Estimated by a model fitted to DFT

We ran ML-predicted r2SCAN+rVV10 on a film of La(111) on Sr-ended SrZrO3(010) (remark: this method failed a lab check: a work of adhesion's change between two substrates) and found that its separation work is 1.3 J/m². We ran ML-predicted r2SCAN+rVV10 on Pnma HfSi(001) on P63/m PrBr3(10-11) (remark: this method failed a lab check: work of separation) and found that its ideal work of separation (W_sep) is 0.68 J/m². We ran ML-predicted r2SCAN+rVV10 on hexagonal TlInS2(0001) grown on orthorhombic Y3TaO7(110) and found that its ideal work of separation (W_sep) is 0.38 J/m². When Pbcn FeAl3Si2(001) on Cmcm CrB(010) is calculated with ML-predicted r2SCAN+rVV10, the ideal work of separation (W_sep) is 5.06 J/m². We ran ML-predicted r2SCAN+rVV10 on cubic RbI(110) grown on orthorhombic GdAlO3(001) and found that its ideal work of separation (W_sep) is 0.36 J/m². When R-3m KSmS2(10-14) on Fm-3m CsF(100) is calculated with ML-predicted r2SCAN+rVV10, the ideal work of separation (W_sep) is 0.59 J/m². We ran ML-predicted r2SCAN+rVV10 on fcc Cu(100) grown on orthorhombic Ca2Ge(011) (remark: this method failed a lab check: work of separation) and found that its ideal work of separation (W_sep) is 1.8 J/m². We ran ML-predicted r2SCAN+rVV10 on Pm-3m YPd3(110) on P63mc InN(11-20) (remark: this method failed a lab check: work of separation) and found that its ideal work of separation (W_sep) is 2.25 J/m². We ran ML-predicted r2SCAN+rVV10 on Pa-3 PdSb2(100) on P-3m1 TiSe2(0001) and found that its ideal work of separation (W_sep) is 0.39 J/m². We ran ML-predicted r2SCAN+rVV10 on hexagonal WB2(0001) grown on cubic LiCl(100) (remark: this method failed a lab check: work of separation) and found that its ideal work of separation (W_sep) is 0.57 J/m². When monoclinic Ga2O3(100) grown on cubic SrTe(100) is calculated with ML-predicted r2SCAN+rVV10, the ideal work of separation (W_sep) is 0.47 J/m². We ran ML-predicted r2SCAN+rVV10 on cubic Pd3Sn(111) grown on B1 HoAs(100) and found that its ideal work of separation (W_sep) is 1.74 J/m². When P4/mbm Hf3Ge2(111) on R-3m RbLuS2(10-11) is calculated with ML-predicted r2SCAN+rVV10 (remark: this method failed a lab check: work of separation), the ideal work of separation (W_sep) is 1.08 J/m². When cubic ZnTe(110) grown on hexagonal NaO(10-10) is calculated with ML-predicted r2SCAN+rVV10, the ideal work of separation (W_sep) is 1.08 J/m². We ran ML-predicted r2SCAN+rVV10 on rutile-type RuO2(110) grown on cubic TaC(100) and found that its ideal work of separation (W_sep) is 2.39 J/m². We ran ML-predicted r2SCAN+rVV10 on a film of Ir(001) on NbSi2(0001) (remark: this method has passed no lab check, and failed one on pairs that react) and found that its separation work is 5.42 J/m².